Machine-learning estimates, not calculations

estimated HSE06 gives C on O's site next to interstitial Cr in α-Al2O3 (remark: shallow levels aren't counted) an energy of the +8/+6 transition above the valence band top of 0.58 eV. ML-HSE06 gives N on O's site next to interstitial O in Hf0.5Zr0.5O2 in hafnia's polar orthorhombic form, with Hf and Zr in alternate (001) planes (remark: shallow levels aren't counted) a -1/-3 level relative to the VBM of 2.69 eV. ML-HSE06 predicts that a nearest-neighbor pair of a Zr_Al substitution and Mo on the Al site in wurtzite AlN (remark: shallow levels aren't counted) has a thermodynamic +1/0 level above the valence band of 3.86 eV. ML-estimated HSE06 predicts that a complex of beryllium on the silicon site and a nitrogen atom occupying an oxygen site in alpha-quartz SiO2 (P3221) (remark: shallow levels aren't counted) has a -2/-3 level relative to the VBM of 6 eV. ML-estimated HSE06 gives the nearest-neighbour pair of a single Mg atom replacing Ga and substitutional Si on the O site in β-Ga2O3 (C2/m) (remark: shallow levels aren't counted) a +1/0 level, VBM-referenced of 3.14 eV. ML-HSE06 predicts that the 1NN complex of the I-on-O substitution with B at a site normally held by Hf in HfO2 (Pca21) (remark: shallow levels aren't counted) has a E(+5/+4) − E_VBM of 0.23 eV. estimated HSE predicts that the complex formed by a manganese interstitial and a vanadium interstitial in diamond cubic elemental silicon (Fd-3m) (remark: shallow levels aren't counted) has a trap level E_t − E_v (2+/+) of 0.49 eV. ML-predicted HSE06 gives a single Ga interstitial next to substitutional Be on the Ga site in wurtzite GaN (remark: shallow levels aren't counted) a +2/0 charge-state transition energy above the VBM of 2.94 eV. ML-predicted HSE06 predicts that Na occupying one Zn site immediately neighbouring the K-on-Zn substitution in wurtzite ZnO (remark: shallow levels aren't counted) has a thermodynamic charge transition level (+1/0) from the valence band of 0.14 eV. ML-estimated HSE06 predicts that In on Zr's site next to Mg on Zr's site in m-ZrO2 (remark: shallow levels aren't counted) has a E(-1/-3) − E_VBM of 1.73 eV. ML-estimated HSE06 predicts that the first-neighbour pair formed by Li substituting for In and a single Cl atom replacing O in cubic In2O3 (remark: shallow levels aren't counted) has a E(+2/+1) − E_VBM of 0.28 eV. ML-estimated HSE06 gives substitutional gallium on the silicon sublattice paired with substitutional antimony on the carbon sublattice in 4H-SiC (P63mc) (remark: shallow levels aren't counted) a transition level above valence band (+1/0) of 0.7 eV.